Crystal, Space group, System, Theory, Remark, Result
"AlGaAs (56.25% Al)/In0.0625Al0.9375As0.125P0.875, strained to AlP (001)", -, -, ML-HSE06 + spin-orbit coupling, this method failed a lab check, VBM of Al0.5625Ga0.4375As relative to In0.0625Al0.9375As0.125P0.875 0.80 eV
a-Ge0.57Sb0.04Te0.21S0.18, -, -, ML-r²SCAN+D3, a learned potential made the glass, estimated band gap excluding tail states 1.14 eV
B0.7Ca0.3O1.35/Si stack, -, -, ML-r²SCAN with hybrid band edges, a learned potential made the glass; this method failed a lab check, conduction band offset (B0.7Ca0.3O1.35 minus Si) 2.57 eV
orthorhombic YLaPo3, Fddd, -, ML-HSE, -, estimated bandgap 1.00 eV
Sn2ZrSi2, Pmc21, -, ML-r²SCAN, -, compression modulus 83 GPa
Ti0.7Si0.3O1.22N0.52/Si stack, -, -, ML-r²SCAN with hybrid band edges, a learned potential made the glass; this method failed a lab check, conduction band offset (Ti0.7Si0.3O1.22N0.52 minus Si) 0.20 eV
orthorhombic TlCsSbF5, Cmcm, "antimony on the thallium site (Sb_Tl), defect formation energy minimized over growth conditions", ML-r²SCAN with HSE06 band edges, further charges may be stable, formation energy with the Fermi level at midgap 1.05 eV
triclinic SbAs2S4, P1, chlorine dopant on a sulfur site (Cl_S), ML-HSE, further charges may be stable, ε(+/0) − Ev 1.22 eV
Cu3Au(111) on MoB2(10−14) (rhombohedral MoB2 structure), -, -, ML-r²SCAN+rVV10, this method failed a lab check, interfacial cleavage energy 2.98 J m-2
trigonal CrAl7Si7SbS24, P-31m, -, ML-r²SCAN+rVV10, -, electron band mass 6.9 m₀
LiTi6In2B3Bi2, P-3m1, -, ML-r²SCAN, -, estimated bandgap 0.00 eV
tetragonal Rh2Sr3 (210), P4/mbm, -, ML-r²SCAN, -, work function 2.58 eV
orthorhombic Cd4Zn2Al2MgTe10, Imm2, -, ML-r²SCAN+rVV10, -, compression modulus 41.8 GPa
orthorhombic SrSbO2N, Ama2, -, ML-r²SCAN, -, electron band mass 0.44 m₀
SrCa3(CO3)4, R32, -, ML-HSE, -, high-frequency dielectric constant 2.54
a-Al0.4Si0.32Sc0.28O1.66, -, -, ML-r²SCAN, a learned potential made the glass, estimated band gap including tail states 4.27 eV